Formula & Symmetry & System & Functional & Result \\
\hline
cubic SnBi3 intermetallic & No. 229 & (111) face & ML-r²SCAN+rVV10 & work function 4.14 eV \\
KGeP & P-3m1 & (01-13) surface & ML-DFT-r2SCAN & surface energy 0.44 J/m² \\
Y2MoN3 & I4/mmm & - & ML-DFT-r2SCAN & bulk modulus 202 GPa \\
trigonal Sn3Se7 (tin selenide) & No. 164 & Se diffusing interstitially, ion charge: 2, path: the easiest & ML-HSE06 on a learned potential's paths & migration barrier 0.69 eV \\